arsenic dioxide (AsO2) (C2/c, #15) by ML-r2SCAN meta-GGA -> static εr 9.9
BaCrTe2 (P63/mmc) by ML-r2SCAN+rVV10 -> bulk modulus 43.5 GPa
Ni2CrSb (2 0 1) (P4/mbm, #127) by ML-RPBE -> adsorption energy of atomic sulfur at the GGA-RPBE level -1.67 eV
trigonal Ti2O(01-11)/rhombohedral RbHoSe2(10-14) by ML-r2SCAN+rVV10 (remark: this method failed a lab check) -> separation work 0.97 J m-2